the W-Co-Pt compound WCo5Pt6 (No. 65) was studied in ML-HSE, where its estimated energy band gap equals 0.00 eV.